Neural-network predictions (not simulated directly):

| Crystal | Space group | System | Functional | Remark | Result |
|---|---|---|---|---|---|
| Ti4SnGeN2 | P-6m2 | - | ML-r2SCAN | - | formation energy from the elements -1.22 eV/atom |
| ordered InAs0.5P0.5 | P-4m2 | point defect As(P), at the allowed chemical potentials that minimize its formation energy | ML-r2SCAN with HSE06 band edges | further charges may be stable | formation energy (E_F = E_g/2) -0.04 eV |
| melt-quenched amorphous Mg0.45Al0.28Nb0.27O1.545 | - | - | ML-r2SCAN | a learned potential made the glass | static dielectric constant ε_0 13.7 |
| La2SnO4Te | Pbcm | - | ML-r2SCAN | - | electronic dielectric permittivity ε_el (r2SCAN meta-GGA) 6.23 |
| Cs5SiBiAs2 | Pnma | - | ML-r2SCAN | - | direction-averaged coefficient of linear thermal expansion (CLTE) at room temperature 30.1 10⁻⁶/K |
| Hf3Ta5Nb6In3S10 | P4mm | - | ML-r2SCAN | - | resistivity ρ at 300 K 40.4 μΩ·cm |
| FeSNO (301) surface | P2_1 | from the bulk band edges | ML-HSE06 | - | VBM depth below vacuum 6.31 eV |
| ML PbI2 supported on TiC(100) | - | - | ML-r2SCAN+rVV10 | - | unrelaxed work of adhesion 0.28 J/m² |
| junction between β-Al0.75Ga1.25O3 and β-Al0.25In0.25Ga1.5O3, coherently strained to (−201)-oriented β-Al0.5Ga1.5O3 | - | - | an ML model of a dielectric-dependent hybrid + spin-orbit coupling | this method failed a lab check | conduction band offset ΔE_c (positive if lower in the first layer) -0.52 eV |
| Sr5Ca3HfCdO11 | R3m | - | ML-r2SCAN | - | estimated E_gap 3.57 eV |
| amorphous Ga39Zr36Ge25 oxide | - | - | ML-r2SCAN+rVV10 | a learned potential made the glass | energy of formation -2.55 eV/atom |
| a-In2O3-SnO2-Al2O3-ZnO (molar ratio 31.9:41.1:9.9:17) | - | - | ML-r2SCAN+rVV10 | a learned potential made the glass | Young's modulus 116 GPa |